Learned estimates of DFT results for real and hypothetical materials (not calculations)

A V<sub>Si</sub> center in ScPmSiO<sub>5</sub> [P2<sub>1</sub>/c, No. 14] was studied in ML-HSE06 (remark: further charges may be stable; 4f levels left out), where its trap level E<sub>t</sub> − E<sub>v</sub> (+1/0) equals 1.86 eV.

Within ML-HSE06, a Sb<sub>Se</sub> center in BaB<sub>2</sub>Se<sub>6</sub> [Cmce, No. 64] (remark: further charges may be stable) is found to have a trap level E<sub>t</sub> − E<sub>v</sub> (+1/0) of 0.96 eV.

Within ML-DD-RSH-CAM, an In<sub>Cd</sub> center in ZnCd<sub>2</sub>O<sub>3</sub> [Imm2, No. 44] (remark: further charges may be stable) is found to have a trap level E<sub>t</sub> − E<sub>v</sub> (+1/0) of 1.92 eV.

Within ML-r2SCAN+rVV10 with HSE06 band edges, Mg on Na's site in Na2Se [Fm-3m] (remark: further charges may be stable) is found to have a trap level E<sub>t</sub> − E<sub>v</sub> (+1/0) of 2.95 eV.

Within ML-DD-RSH-CAM, a S<sub>Ge</sub> center in olivine-type Ca<sub>2</sub>GeS<sub>4</sub> (remark: further charges may be stable) is found to have a trap level E<sub>t</sub> − E<sub>v</sub> (+1/0) of 1.89 eV.

A La<sub>Ba</sub> center in SnY<sub>2</sub>BaSe<sub>6</sub> [Pnnm, No. 58] was studied in ML-r2SCAN+rVV10 with HSE06 band edges (remark: further charges may be stable), where its trap level E<sub>t</sub> − E<sub>v</sub> (+1/0) equals 1.07 eV.

Within ML-HSE06, Rh on Mn's site in K2MnRh2S6 [C2/m] (remark: further charges may be stable) is found to have a trap level E<sub>t</sub> − E<sub>v</sub> (+1/0) of 0.27 eV.

A W<sub>Nb</sub> center in NbInO<sub>4</sub> [P2/c, No. 13] was studied in ML-DD-RSH-CAM (remark: further charges may be stable), where its trap level E<sub>t</sub> − E<sub>v</sub> (+1/0) equals 4.36 eV.